Machine-learning estimates, not calculations

| compound | theory | remark | work of separation [J/m²] |
|---|---|---|---|
| PtTe2 (0001)/NbAs (103) | surrogate r2SCAN+rVV10 | - | 0.71 |
| ZnTiO3 (0001) covered by Zn (0001) | surrogate r2SCAN+rVV10 | this method failed a lab check: a work of adhesion's change between two substrates | 0.97 |
| cubic TaN (100)/PrMg (110) | surrogate r2SCAN+rVV10 | - | 2.11 |
| Ta (110)/Ta2C (0001) | surrogate r2SCAN+rVV10 | - | 5.81 |
| Ir2P (100)/Ba3Nb2O8 (01-12) | surrogate r2SCAN+rVV10 | this method failed a lab check: work of separation | 0.96 |
| CaMoO4 (112) covered by Ca (001) | surrogate r2SCAN+rVV10 | this method failed a lab check: a work of adhesion's change between two substrates | 1.59 |
| Cu(111) on SrMoO3(110) (cubic perovskite structure) | surrogate r2SCAN+rVV10 | this method has passed no lab check, and failed one on pairs that react | 1.4 |
| LuMg (110)/YB12 (111) | surrogate r2SCAN+rVV10 | - | 4.96 |
| Fe (100)/SrTiN2 (001) | surrogate r2SCAN+rVV10 | this method failed a lab check: work of separation | 0.74 |
| PdAs2 (100)/ZrSi (010) | surrogate r2SCAN+rVV10 | - | 1.8 |
| LiBr (100)/ZnIn2Se4 (100) | surrogate r2SCAN+rVV10 | - | 0.15 |
| Pd4S (100)/Ru4Si3 (010) | surrogate r2SCAN+rVV10 | - | 3.65 |